Within ML-r2SCAN+rVV10, monoclinic Sn4Rb8Se9S3 in C2/m is found to have an effective mass of electrons of 0.44 m_e.